Machine-learning estimates, not calculations

- P4/nmm SrTiN<sub>2</sub>(001) on Pm-3m KTaO<sub>3</sub>(110): surrogate r2SCAN+rVV10 interface separation energy 0.93 J/m^2
- P4/mmm TiAl(110) on P3<sub>1</sub>21 Te(10-10): surrogate r2SCAN+rVV10 (remark: this method failed a lab check: work of separation) interface separation energy 2.22 J/m^2
- La(111) on N-ended TaN(0001) (tungsten carbide structure): surrogate r2SCAN+rVV10 (remark: this method has passed no lab check, and failed one on pairs that react) work of interfacial separation per unit area 5.23 J/m^2
- Pm-3m VIr<sub>3</sub>(111) on I4/mcm Hf<sub>2</sub>Ge(112): surrogate r2SCAN+rVV10 interface separation energy 4.55 J/m^2
- Sr-terminated SrSnO<sub>3</sub>(010) (orthorhombic perovskite structure)/Cu(001) interface: surrogate r2SCAN+rVV10 (remark: this method failed a lab check: a work of adhesion's change between two substrates) work of interfacial separation per unit area 1.08 J/m^2
- Cmcm SrSn(001) on Pnnm Ti<sub>2</sub>Se(010): surrogate r2SCAN+rVV10 interface separation energy 1.7 J/m^2
- P2<sub>1</sub>/c MoO<sub>2</sub>(100) on Fm-3m Pt(111): surrogate r2SCAN+rVV10 interface separation energy 2.09 J/m^2
- R-3m KBiS<sub>2</sub>(11-20) on P-42<sub>1</sub>m AgYTe<sub>2</sub>(100): surrogate r2SCAN+rVV10 interface separation energy 0.28 J/m^2
- Fm-3m Ni(110) on P63/mmc Zn(0001): surrogate r2SCAN+rVV10 interface separation energy 3.6 J/m^2
- P4/mmm NbIr(110) on P6/mmm LaZn<sub>5</sub>(10-10): surrogate r2SCAN+rVV10 interface separation energy 3.49 J/m^2
- P-3m1 Ba<sub>3</sub>MgNb<sub>2</sub>O<sub>9</sub>(0001) on P-3m1 MgAl<sub>2</sub>C<sub>2</sub>(0001): surrogate r2SCAN+rVV10 interface separation energy 1.56 J/m^2
- HfSiO<sub>4</sub>(101) (zircon structure)/Ga(010) interface: surrogate r2SCAN+rVV10 (remark: this method failed a lab check: a work of adhesion's change between two substrates) work of interfacial separation per unit area 1.09 J/m^2
- I-43d Y<sub>2</sub>C<sub>3</sub>(100) on P4/nmm ZrS(001): surrogate r2SCAN+rVV10 interface separation energy 1.34 J/m^2
- Fm-3m PaAs(100) on Pm-3m MgAu(100): surrogate r2SCAN+rVV10 interface separation energy 1.84 J/m^2
- R-3m MoB<sub>2</sub>(10-14) on Cmmm BiTi<sub>8</sub>O<sub>7</sub>(010): surrogate r2SCAN+rVV10 interface separation energy 2.77 J/m^2
- Pm-3m VTc(100) on Pm-3m BaSnO<sub>3</sub>(100): surrogate r2SCAN+rVV10 (remark: this method failed a lab check: work of separation) interface separation energy 3.98 J/m^2
- NbC(001) (rock salt structure)/Ce(001) interface: surrogate r2SCAN+rVV10 (remark: this method has passed no lab check, and failed one on pairs that react) work of interfacial separation per unit area 2.37 J/m^2
- P4/mmm NbIr(100) on Fm-3m KI(110): surrogate r2SCAN+rVV10 (remark: this method failed a lab check: work of separation) interface separation energy 0.91 J/m^2
- Fm-3m Fe<sub>3</sub>Si(111) on R32 Ni<sub>3</sub>S<sub>2</sub>(10-11): surrogate r2SCAN+rVV10 interface separation energy 2.53 J/m^2
- TaN-terminated TaN(10−11) (tungsten carbide structure)/Sc(0001) interface: surrogate r2SCAN+rVV10 (remark: this method has passed no lab check, and failed one on pairs that react) work of interfacial separation per unit area 4.17 J/m^2
- Fm-3m ScB<sub>12</sub>(111) on R-3c Ni<sub>3</sub>C(01-12): surrogate r2SCAN+rVV10 interface separation energy 4.95 J/m^2
- Pm-3m Ti<sub>3</sub>AlN(100) on P6<sub>3</sub>/mmc Be(0001): surrogate r2SCAN+rVV10 interface separation energy 2.9 J/m^2
- Cc Cu<sub>2</sub>SiSe<sub>3</sub>(010) on I-42m Cu<sub>2</sub>HgGeS<sub>4</sub>(110): surrogate r2SCAN+rVV10 interface separation energy 0.85 J/m^2
- P6<sub>3</sub>/mmc Nb<sub>2</sub>AlC(0001) on P4/mbm Ta<sub>3</sub>B<sub>2</sub>(100): surrogate r2SCAN+rVV10 interface separation energy 5.08 J/m^2